Approximate values: calculated results with some random noise added.

The approximate PBE0 result for the (0/-) acceptor level above the valence band of Hf_Y in cubic Y2O3 is 5.84 eV.
The (0/-) acceptor level above the valence band for Zn on Si's site next to interstitial H in diamond cubic Si (Fd-3m), according to approximate HSE06 hybrid DFT, is about 0.3 eV.
The predicted (+/0) donor level above the valence band for the Ta_Hf–V_Zr center in ordered Hf0.5Zr0.5O2 (#7, chemically ordered alloy) (remark: Ta_Hf–v_Zr(+1) can rearrange into a lower defect; the host may rearrange around Ta_Hf–v_Zr(+1); the host may rearrange around Ta_Hf–v_Zr(0); Ta_Hf–v_Zr can rearrange into a lower defect), using approximate HSE06 hybrid DFT, is 1.40 eV.
Here the (0/-) acceptor level above the valence band for V_Hf in ordered Hf0.5Zr0.5O2 (#7, chemically ordered alloy) (remark: v_Hf(0) can rearrange into a lower defect; the host may rearrange around v_Hf(0); the host may rearrange around v_Hf(-1); v_Hf can rearrange into a lower defect) is given by approximate HSE06 hybrid DFT as about 1.63 eV.
With exchange and correlation described by approximate PBE0, the (0/-) acceptor level above the valence band for Hf on Al's site next to interstitial H in wurtzite AlN (P63mc) is about 5.23 eV.
What does approximate r2SCAN meta-GGA give for the (2-/3-) triple acceptor level above the valence band of the Na_Mg–V_Mg center in rock salt MgO? 1.3 eV.
Note that the approximate HSE06 hybrid DFT (2+/+) double donor level above the valence band for the Y_Ge–V_O center in quartz-type GeO2 (remark: a lower state of Y_Ge–v_O(+2) may be missing) is 0.9 eV.
With approximate r2SCAN meta-GGA, the (-/2-) double acceptor level above the valence band for Mg on Si's site next to a vacancy of O in alpha-quartz SiO2 (P3221) is about 3.90 eV.
